Surrogate-model predictions

- Ti3Se4(11-20) [P6_3/m] deposited on Ta2C(01-11) [P-3m1]: surrogate r2SCAN+rVV10 work of separation 1.56 J/m²